CsTlPdBr4 (Pmmm) / ML-r2SCAN and r2SCAN+rVV10 / static relative permittivity 8.3
Ca2MgBi2 (I4/m) / ML-HSEsol / static relative permittivity 19.4
LaNaSeS (P21) / ML-DFT-r2SCAN / static relative permittivity 14.4
La12OCl34 (P21) / ML-DFT-r2SCAN / static relative permittivity 11.3